Estimated by a model fitted to DFT

| Formula | Symmetry | System | Theory | Result |
|---|---|---|---|---|
| zinc blende SiGe | F-43m | Sb replacing Si next to Li in an interstitial position (Sb_Si–Li_i), alloy with ordered site occupancy | surrogate HSE | pairing energy ((Sb_Si-Li_i)^{×} from Sb_Si^{•} + Li_i^{•} + 2 e⁻, > 0 is attractive) 0.11 eV |
| hexagonal lanthana | - | C replacing O next to Si replacing La (CO–SiLa) | surrogate HSE | pairing energy ((C_O-Si_La)^{×} from C_O′ + Si_La^{•}, > 0 is attractive) 1.34 eV |